Output of a DFT surrogate for possibly hypothetical materials (not calculations).

We ran ML-r²SCAN with HSE06 band edges on a zinc substitutional on germanium (Zn$_{\mathrm{Ge}}$) in Ca1 Ge1 Mg1 (space group Pnma, orthorhombic) (in the growth regime where the defect forms most readily) (remark: further charges may be stable) and found that its defect formation energy at mid-gap is 1.02 eV. When P vacancy in Mg3Ge12Te3P4 (space group P4/nnc) (in the growth that favours it most) is calculated with ML-r²SCAN+rVV10 with HSE06 band edges (remark: further charges may be stable), the defect formation energy at mid-gap is 1.89 eV. When a lithium substitutional on magnesium (Li$_{\mathrm{Mg}}$) in Ca1 Mg1 Si1 (space group Pnma, orthorhombic) (in the growth regime where the defect forms most readily) is calculated with ML-r²SCAN with HSE06 band edges (remark: further charges may be stable), the defect formation energy at mid-gap is -0.09 eV. We ran ML-r²SCAN+rVV10 with HSE06 band edges on a sulfur-site vacancy (V$_{\mathrm{S}}$) in Ba7 S16 Te5 Zn2 (space group Cmm2, orthorhombic) (in the growth regime where the defect forms most readily) (remark: further charges may be stable) and found that its defect formation energy at mid-gap is 0.64 eV. We ran ML-r²SCAN+rVV10 with HSE06 band edges on an antimony substitutional on sulfur (Sb$_{\mathrm{S}}$) in B2 Ba3 S6 (space group C2/c, monoclinic) (in the growth regime where the defect forms most readily) (remark: further charges may be stable) and found that its defect formation energy at mid-gap is 2.60 eV. We ran ML-r²SCAN with HSE06 band edges on a nitrogen substitutional on oxygen (N$_{\mathrm{O}}$) in As2 Ba1 O6 (space group C2/c, monoclinic) (in the growth regime where the defect forms most readily) (remark: further charges may be stable) and found that its defect formation energy at mid-gap is 3.81 eV. When a native sulfur interstitial (S$_{\mathrm{i}}$) in Bi1 Li1 S2 (space group R$\bar{3}$m, rhombohedral) (in the growth regime where the defect forms most readily) is calculated with ML-r²SCAN with HSE06 band edges (remark: further charges may be stable), the defect formation energy at mid-gap is 1.36 eV. We ran ML-r²SCAN with HSE06 band edges on Ag on La's site in AgLaO3 (space group C2) (in the growth that favours it most) (remark: further charges may be stable) and found that its defect formation energy at mid-gap is 2.03 eV.